At the ML-r2SCAN level, PtMn2Fe6 (C2/m, no. 12) shows a μ0M of 2.16 T.